Estimated by a model fitted to DFT

Q: What does ML-HSE06 hybrid DFT give for the Ni-Sr pair (Niᵢ–Sr(Ga)) in beta-Ga₂O₃?
A: The E_b ((Sr(Ga)–Niᵢ)⁰ from Sr(Ga)⁻¹ + Niᵢ⁺¹, positive if bound) is 0.55 eV.

Task: estimate the estimated HSE06 hybrid DFT result for Br on O's site next to Li on Zn's site in wurtzite ZnO (P63mc) (remark: shallow levels aren't counted).
Answer: ε(0/+1) − E_v 0 eV

Task: estimate the surrogate r2SCAN meta-GGA result for Pd diffusing interstitially in zincblende CdTe (neutral).
Answer: migration barrier 0.44 eV

Q: What does ML-predicted HSE06 hybrid DFT give for the Se-P pair (Se(C)–P(Si)) in 4H-SiC?
A: The E_b ((P(Si)–Se(C))⁺² from P(Si)⁺¹ + Se(C)⁺¹, positive if bound) is -0.14 eV.

Task: estimate the ML-estimated HSE06 hybrid DFT result for K on Ga's site next to a vacancy of Ga in zinc-blende GaAs (F-43m).
Answer: E_b ((K(Ga)–Vac(Ga))⁻³ from K(Ga)⁻¹ + Vac(Ga)⁻², positive if bound) 0.82 eV

Task: estimate the ML-estimated HSE06 hybrid DFT result for P on Ge's site next to interstitial Mn in zinc-blende SiGe (F-43m) (an ordered alloy).
Answer: E_b ((P(Ge)–Mnᵢ)⁺² from P(Ge)⁺¹ + Mnᵢ⁺¹, positive if bound) -0.21 eV

Q: What does surrogate HSE06 hybrid DFT give for B on W's site next to Lu on W's site in 2H-WSe2 (P63/mmc)?
A: The E_b ((B(W)–Lu(W))⁻¹ from B(W)⁻¹ + Lu(W)⁰, positive if bound) is 1.08 eV.

Q: What does ML-estimated HSE06 hybrid DFT give for the C-C pair (C(S)–C(S)) in zincblende ZnS (F-43m)?
A: The E_b (neutral pair from neutral constituents, positive if bound) is 1.87 eV.

Q: What does ML-estimated HSE06 hybrid DFT give for B on In's site next to Mo on In's site in bixbyite In2O3 (Ia-3) (remark: shallow levels aren't counted)?
A: The ε(+1/+2) − E_v is 2.44 eV.

Q: What does ML-HSE06 hybrid DFT give for the vacancy-Lu pair (Vac(Hf)–Lu(Hf)) in HfO₂ (Pca2₁) (remark: shallow levels aren't counted)?
A: The E_c − ε(-5/-3) is 3.9 eV.

Q: What does ML-predicted HSE06 hybrid DFT give for the Hf-Ge pair (Hf(Si)–Ge(Si)) in Si₂N₂O (Cmc2₁) (remark: shallow levels aren't counted)?
A: The ε(-2/0) − E_v is 4.97 eV.

Task: estimate the surrogate HSE06 hybrid DFT result for the Te-Mg pair (Te(P)–Mg(In)) in zincblende InP (F-43m).
Answer: E_b (Fermi energy at the conduction band edge, positive if bound) 0.52 eV